crystal & space group & system & functional & remark & result \\
\hline
MgZnSe2 & I-42d & - & ML-DD-r2SCANH with spin-orbit coupling & - & predicted band-gap energy 3.6 eV \\
cubic Ce4Sn3 & I-43d & (100) surface plane & ML-r2SCAN+rVV10 & - & E_vac − EF 3.2 eV \\
In3GaP4 & P-4m2 & (114) surface & ML-r2SCAN+rVV10 & - & ionization energy 5.4 eV \\
monoclinic Cs2CeO3 & C2/m & - & ML-hybrid DFT (HSE06) & - & predicted band-gap energy 3.9 eV \\
YAl2Fe5Re2 & P3m1 & - & ML-r2SCAN+rVV10 & - & bulk elastic modulus 153 GPa \\
amorphous W53Y33Ge14 oxide & - & - & ML-r2SCAN+rVV10 & a learned potential made the glass & modulus of elasticity 53 GPa \\
LaIr5Si2 & Immm & - & ML-DFT (r2SCAN) & - & shear modulus 96 GPa \\
orthorhombic TiC5H5Cl3 & Pmma & - & ML-r2SCAN and r2SCAN+rVV10 & - & static εr 5.0 \\
trigonal nickel(II) antimonate (NiSb2O6) & P-31m & (0001) surface plane & ML-r2SCAN+rVV10 & - & ionization energy 7.2 eV \\
V3CrGa2C2 & P3m1 & - & ML-DFT-PBEsol & - & ΔHf -0.5 eV per atom \\
trigonal Hf2N2O & P-3m1 & (01-11) surface plane, from the bulk band edges & ML-hybrid DFT (HSE06) & - & ionization energy 5.6 eV \\
triclinic Si14H24F4N4Ti & P-1 & - & ML-hybrid DFT (HSE06) & - & predicted band-gap energy 2.2 eV \\
monoclinic Sr3Ni3Pd2NO & C2/m & - & ML-DFT (r2SCAN) & - & shear modulus 36 GPa \\
F-43m beryllium selenide (110)/I-42d copper indium diselenide (110) stack & - & - & ML-r2SCAN+rVV10 with HSE06 band edges & - & valence band offset ΔEv (positive if lower in CuInSe2) -0.8 eV \\
triclinic FrMg3Sb2P6 & P-1 & - & ML-r2SCAN and r2SCAN+rVV10 & - & static εr 11 \\
orthorhombic Sc2Au2Al & Cmc21 & - & ML-DFT (r2SCAN) & - & bare plasma frequency ωpl 3.2 eV \\
gallium (010)/1L MoSi2N4 & - & - & ML-r2SCAN+rVV10 with HSE06 band edges & this method failed a lab check & Schottky barrier Φn 0.8 eV \\
O-doped Pt at 850 K & - & - & ML-DFT (r2SCAN) & - & ΔG_seg at grain boundaries -0.5 eV \\
cubic Ba2CaPtO6 & Fm-3m & - & ML-DFT (r2SCAN) & - & predicted band-gap energy 0.0 eV \\
Sc4Pd5Cu & P4/mmm & - & ML-DFT (r2SCAN) & - & predicted band-gap energy 0.0 eV \\
Sn4AsSe7 & Cm & (11-1) surface & ML-r2SCAN+rVV10 & - & E_vac − EF 5.0 eV \\
Cd0.5625Zn0.4375Se/Ga0.5Al0.5As heterojunction grown on InP(001) & - & - & ML-HSE06 with spin–orbit coupling & this method failed a lab check & valence band offset ΔEv (positive if lower in Al0.5Ga0.5As) -0.8 eV \\
Ga0.4375In0.5625As/Zn0.8125Hg0.1875Te heterojunction grown on InAs(110) & - & - & ML-HSE06 with spin–orbit coupling & this method failed a lab check & conduction band offset ΔEc (positive if lower in In0.5625Ga0.4375As) 1.3 eV \\
molybdenum disilicide (110)/1L molybdenum diselenide & - & - & ML-r2SCAN+rVV10 with HSE06 band edges & this method failed a lab check & Schottky barrier Φn 0.6 eV \\
crystalline HfAlC2/a-ZrO2, with 4.5 interfacial O atoms per nm² & - & - & ML-DFT (r2SCAN) & a learned potential made the glass & work of separation W_sep without relaxation 3.9 J/m^2 \\
F-43m zinc sulfide (111)A/Immm K2PtS2 (001) stack & - & - & ML-r2SCAN+rVV10 with HSE06 band edges & - & valence band offset ΔEv (positive if lower in K2PtS2) -1.3 eV \\
monoclinic W(SO3)2 & P21/c & rhenium dopant on a tungsten site (Re(W)) & ML-r2SCAN with HSE06 band edges & further charges may be stable & (0/1-) CTL above the VBM 2.0 eV \\
tungsten trioxide (001)/niobium (110) interface & - & - & ML-r2SCAN+rVV10 with HSE06 band edges & - & Schottky barrier Φn 0.0 eV \\
P63/mmc AuSn(10-11) on C2/c Ta2O5(110) & - & - & ML-r2SCAN+rVV10 with HSE06 band edges & this method failed a lab check & Schottky barrier Φn 1.5 eV \\
monoclinic SrPr3Rh4O12 & Pm & - & ML-DFT (r2SCAN) & - & shear modulus 65 GPa \\
rhombohedral Cd3Al2Te6 & R3 & - & ML-DD-RSH-CAM with spin-orbit coupling & - & predicted band-gap energy 2.3 eV \\
tetragonal Hg4SiO4 & I41/a & temperature: 300 K & ML-r2SCAN+rVV10 & - & isotopically pure lattice thermal conductivity 1.2 W/mK \\